# Values estimated by a neural network for known or invented materials

amorphous 82Y<sub>2</sub>O<sub>3</sub>-18Bi<sub>2</sub>O<sub>3</sub> (mol%) / ML-r2SCAN+rVV10 (remark: a learned potential made the glass) / modulus of elasticity 94 GPa